{"formula": "Mo2PdTe5", "sg": "Cmcm", "xc": "ML-r2SCAN+rVV10", "predicted band gap [eV]": 0.00}